Q: What does ML-r²SCAN+rVV10 give for bilayer Nb2MoSe7 (remark: this method failed a lab check)?
A: The interfacial work of separation is 0.36 J m⁻².

Q: What does ML-r²SCAN+rVV10 give for two-layer Nb2NiS6 (remark: this method failed a lab check)?
A: The interfacial work of separation is 0.34 J m⁻².

Q: What does ML-r²SCAN+rVV10 give for two-layer TaPd2Te3 (remark: this method failed a lab check)?
A: The interfacial work of separation is 0.37 J m⁻².

Q: What does ML-r²SCAN+rVV10 give for two-layer Sc2AsTe2 (remark: this method failed a lab check)?
A: The interfacial work of separation is 0.35 J m⁻².

Task: estimate the ML-r²SCAN+rVV10 result for two-layer GaSiTe3 (remark: this method failed a lab check).
Answer: interfacial work of separation 0.27 J m⁻²

Task: estimate the ML-r²SCAN+rVV10 result for bilayer CrTe4I (remark: this method failed a lab check).
Answer: interfacial work of separation 0.29 J m⁻²

Task: estimate the ML-r²SCAN+rVV10 result for bilayer CrAsS3 (remark: this method failed a lab check).
Answer: interfacial work of separation 0.29 J m⁻²

Task: estimate the ML-r²SCAN+rVV10 result for two-layer Ta2PtS6 (remark: this method failed a lab check).
Answer: interfacial work of separation 0.34 J m⁻²

Task: estimate the ML-r²SCAN+rVV10 result for two-layer Zr2PCl2 (remark: this method failed a lab check).
Answer: interfacial work of separation 0.26 J m⁻²

Task: estimate the ML-r²SCAN+rVV10 result for two-layer TaNi2Te2 (remark: this method failed a lab check).
Answer: interfacial work of separation 0.37 J m⁻²

Task: estimate the ML-r²SCAN+rVV10 result for two-layer Bi3Te4 (remark: this method failed a lab check).
Answer: interfacial work of separation 0.33 J m⁻²

Q: What does ML-r²SCAN+rVV10 give for two-layer Bi3IrS8 (remark: this method failed a lab check)?
A: The interfacial work of separation is 0.42 J m⁻².

Task: estimate the ML-r²SCAN+rVV10 result for two-layer CdAlCl4 (remark: this method failed a lab check).
Answer: interfacial work of separation 0.17 J m⁻²

Q: What does ML-r²SCAN+rVV10 give for bilayer SP (remark: this method failed a lab check)?
A: The interfacial work of separation is 0.25 J m⁻².

Task: estimate the ML-r²SCAN+rVV10 result for two-layer BiTe2 (remark: this method failed a lab check).
Answer: interfacial work of separation 0.35 J m⁻²

Q: What does ML-r²SCAN+rVV10 give for two-layer VSe(SeH)2 (remark: this method failed a lab check)?
A: The interfacial work of separation is 0.35 J m⁻².

Q: What does ML-r²SCAN+rVV10 give for bilayer GeTe (remark: this method failed a lab check)?
A: The interfacial work of separation is 0.34 J m⁻².

Q: What does ML-r²SCAN+rVV10 give for two-layer NbCl3 (remark: this method failed a lab check)?
A: The interfacial work of separation is 0.21 J m⁻².

Task: estimate the ML-r²SCAN+rVV10 result for two-layer MnPS4 (remark: this method failed a lab check).
Answer: interfacial work of separation 0.26 J m⁻²

Task: estimate the ML-r²SCAN+rVV10 result for two-layer Mg3Si4O10(OH)2 (remark: this method failed a lab check).
Answer: interfacial work of separation 0.25 J m⁻²

Task: estimate the ML-r²SCAN+rVV10 result for bilayer MnAsS3 (remark: this method failed a lab check).
Answer: interfacial work of separation 0.28 J m⁻²

Task: estimate the ML-r²SCAN+rVV10 result for two-layer Ti3S4 (remark: this method failed a lab check).
Answer: interfacial work of separation 0.38 J m⁻²

Q: What does ML-r²SCAN+rVV10 give for two-layer ZnBr2 (remark: this method failed a lab check)?
A: The interfacial work of separation is 0.19 J m⁻².

Task: estimate the ML-r²SCAN+rVV10 result for two-layer NbTe2Br2 (remark: this method failed a lab check).
Answer: interfacial work of separation 0.24 J m⁻²